formula	method	remark	predicted Tauc gap [eV]
amorphous SiO2-La2O3 (30.7 mol% La2O3, balance SiO2)	ML-r2SCAN with HSE06's shift	a learned potential made the glass; this method failed a lab check	6.3
amorphous Mg45Co32Ti19Mo4 oxide	ML-r2SCAN with HSE06's shift	a learned potential made the glass; this method failed a lab check	4.0
amorphous Si52Ti22B14Sr12 oxide	ML-r2SCAN with HSE06's shift	a learned potential made the glass; this method failed a lab check	4.7
amorphous B2O3-SiO2-GeO2 (30.7 mol% B2O3 and 27.5 mol% GeO2, balance SiO2)	ML-r2SCAN with HSE06's shift	a learned potential made the glass; this method failed a lab check	6.4
amorphous Al0.73Si0.27OxNy (N/(N+O) = 0.33)	ML-r2SCAN with HSE06's shift	a learned potential made the glass; this method failed a lab check	5.0
amorphous Si41Sn34Hf25 oxide	ML-r2SCAN with HSE06's shift	a learned potential made the glass; this method failed a lab check	4.2
amorphous Si0.74Ca0.26OxNy (N/(N+O) = 0.66)	ML-r2SCAN with HSE06's shift	a learned potential made the glass; this method failed a lab check	4.8
amorphous ZrO2-HfO2-Al2O3 (42.5 mol% HfO2 and 11.7 mol% Al2O3, balance ZrO2)	ML-r2SCAN with HSE06's shift	a learned potential made the glass; this method failed a lab check	5.3
amorphous Ge9S9Sb4Te78	ML-r2SCAN with HSE06's shift	a learned potential made the glass; this method failed a lab check	0.6
amorphous Si0.53Sr0.17Al0.16B0.14OxNy (N/(N+O) = 0.5)	ML-r2SCAN with HSE06's shift	a learned potential made the glass; this method failed a lab check	4.9
amorphous La60Sr40 oxide	ML-r2SCAN with HSE06's shift	a learned potential made the glass; this method failed a lab check	4.4
amorphous Ga34Lu29Se37	ML-r2SCAN with HSE06's shift	a learned potential made the glass; this method failed a lab check	1.9
amorphous Si41B33Al26 oxide	ML-r2SCAN with HSE06's shift	a learned potential made the glass; this method failed a lab check	7.1
amorphous Al19Ga40Se41	ML-r2SCAN with HSE06's shift	a learned potential made the glass; this method failed a lab check	1.5
amorphous Al41Si39Hf20 oxide	ML-r2SCAN with HSE06's shift	a learned potential made the glass; this method failed a lab check	6.1
amorphous Ge12Se59Si29	ML-r2SCAN with HSE06's shift	a learned potential made the glass; this method failed a lab check	2.0